Estimates from a network trained on simulations (not first-principles results)

YKTe2(10-14) surface (No. 166), from the bulk band edges by ML-DFT-HSE06 -> ionization potential 4.89 eV
amorphous Bi5Se78Te17 by ML-r2SCAN+rVV10 (remark: a learned potential made the glass) -> density 4.75 g/cm³
SrAl2As2 (C2), As vacancy by ML-DFT-HSE06 (remark: further charges may be stable) -> transition level above valence band (+1/0) 0.73 eV
Co4Hf3Si4(01-13) surface (No. 156) by ML-DFT-r2SCAN -> work function 4.28 eV
amorphous Lu0.8Si0.2O1.6 on Si by ML-r2SCAN with hybrid band edges (remark: a learned potential made the glass; this method failed a lab check) -> electron barrier 1.92 eV
scheelite-structured LiYF4(101) with a Re(0001) overlayer by ML-r2SCAN+rVV10 with HSE06 band edges -> electron barrier 4.19 eV
Ca3Zr/a-HfSiO4 interface, with 4.5 O/nm² at the interface by ML-DFT-r2SCAN (remark: a learned potential made the glass; this method failed a lab check) -> effective work function 3.71 eV
In0.5625Ga0.4375As/AlSb on GaSb(001) by ML-HSE06 + SOC (remark: this method failed a lab check) -> hole barrier from the first layer into the second -0.03 eV